Rough figures, taken from calculations and perturbed at random.

For reference, the approximate HSE06 metastable (+/0) CTL above the VBM for a V<sub>O</sub> center in beta-Ga<sub>2</sub>O<sub>3</sub> is 2.62 eV.
Next is monolayer ZrSe<sub>2</sub> stacked on monolayer PtTe<sub>2</sub> (remark: unreliable, as it has next to no gap), where approximate r2SCAN+rVV10 with HSE06 band edges puts the CBM of ZrSe<sub>2</sub> relative to PtTe<sub>2</sub> at -0.91 eV.
Approximate r2SCAN predicts the most negative segregation energy for Co in Rh at 500 K to be -0.13 eV.
When Al with Sn in solid solution (600 K) is treated with approximate r2SCAN, the most negative segregation energy is about -0.85 eV.
Result for ZrSe3 on PtTe2 (remark: unreliable, as it has next to no gap), approximate r2SCAN+rVV10 with HSE06 band edges level, CBM of ZrSe<sub>3</sub> relative to PtTe<sub>2</sub>: about -0.3 eV.
